Surrogate-model predictions

## hcp Os (0001) on a hexagonal Ta₂AlC (0001) substrate
ML-estimated r²SCAN+rVV10 results
work of separation: 6.22 J/m²

## tetragonal YSi₂ (001) on a fcc Pd (111) substrate
ML-estimated r²SCAN+rVV10 results
work of separation: 4.09 J/m²

## cubic ZrRu (111) on an AlB2-type YSi₂ (10-10) substrate
ML-estimated r²SCAN+rVV10 results
work of separation: 4.56 J/m²

## Sr-ended orthorhombic perovskite-type SrSnO₃ (010) covered by Al (111)
ML-estimated r²SCAN+rVV10 results
remark: this method failed a lab check: a work of adhesion's change between two substrates
work of separation: 1.28 J/m²

## Cmc21 MoP2(010) on I-42d AgGaTe2(101)
ML-estimated r²SCAN+rVV10 results
remark: this method failed a lab check: work of separation
work of separation: 0.62 J/m²

## tetragonal HfO₂ (001) on a cubic KNiF₃ (100) substrate
ML-estimated r²SCAN+rVV10 results
work of separation: 1.04 J/m²

## rhombohedral Ca₂PI (0001) on a cubic GaSb (110) substrate
ML-estimated r²SCAN+rVV10 results
work of separation: 0.18 J/m²

## tugarinovite-type MoO₂ (100) covered by Tl (0001)
ML-estimated r²SCAN+rVV10 results
remark: this method has passed no lab check, and failed one on pairs that react
work of separation: 0.74 J/m²

## hexagonal MoC (10-10) on a rhombohedral RbLaO₂ (0001) substrate
ML-estimated r²SCAN+rVV10 results
remark: this method failed a lab check: work of separation
work of separation: 0.61 J/m²

## cubic NbC (100) on a cubic BaSnO₃ (100) substrate
ML-estimated r²SCAN+rVV10 results
remark: this method failed a lab check: work of separation
work of separation: 1.6 J/m²

## rock salt-type BaO (110) covered by Na (110)
ML-estimated r²SCAN+rVV10 results
remark: this method failed a lab check: a work of adhesion's change between two substrates
work of separation: 0.61 J/m²

## hexagonal MoC (10-10) on a cubic ScAuSn (100) substrate
ML-estimated r²SCAN+rVV10 results
remark: this method failed a lab check: work of separation
work of separation: 2.48 J/m²

## η′-Cu₆Sn₅ (100) on a tetragonal Nb₃Si₂ (100) substrate
ML-estimated r²SCAN+rVV10 results
work of separation: 2.83 J/m²

## P6/mmm ThIr5(0001) on Fm-3m InTe(111)
ML-estimated r²SCAN+rVV10 results
work of separation: 2.51 J/m²

## cubic TiN (100) on a L21 Co₂MnAl (100) substrate
ML-estimated r²SCAN+rVV10 results
work of separation: 3.02 J/m²

## Pbam Y4C5(110) on Pnma Ni2Si(100)
ML-estimated r²SCAN+rVV10 results
work of separation: 2.98 J/m²

## scheelite-type LiYF₄ (112) covered by Zr (0001)
ML-estimated r²SCAN+rVV10 results
remark: this method failed a lab check: a work of adhesion's change between two substrates
work of separation: 0.92 J/m²

## Pnma Co2Si(100) on Fm-3m Ag(110)
ML-estimated r²SCAN+rVV10 results
work of separation: 2.59 J/m²

## P3121 BiPO4(0001) on R-3m RbDyS2(0001)
ML-estimated r²SCAN+rVV10 results
work of separation: 0.48 J/m²

## InSe (0001) [P6₃/mmc] on an orthorhombic Sr₃GeO (100) substrate
ML-estimated r²SCAN+rVV10 results
work of separation: 0.78 J/m²

## trigonal CaZn₂As₂ (10-11) on a wurtzite-stannite Cu₂MgSiSe₄ (010) substrate
ML-estimated r²SCAN+rVV10 results
work of separation: 0.47 J/m²

## α-V₂C (110) on a monoclinic CoGe (100) substrate
ML-estimated r²SCAN+rVV10 results
work of separation: 5.28 J/m²

## hexagonal WB₂ (0001) on a cubic LuMg (111) substrate
ML-estimated r²SCAN+rVV10 results
work of separation: 3.78 J/m²

## monoclinic Hf₂Te (100) on a tetragonal Sr₃Ti₂O₇ (001) substrate
ML-estimated r²SCAN+rVV10 results
remark: this method failed a lab check: work of separation
work of separation: 1.12 J/m²